ML-r²SCAN predicts that the (0001) surface of W5MnB18 [P3m1] has a surface energy per unit area of 2.79 J/m².
ML-r²SCAN gives the (10-11) surface of Zr2TiVFe6Ni2 [R-3m] a surface energy per unit area of 2.41 J/m².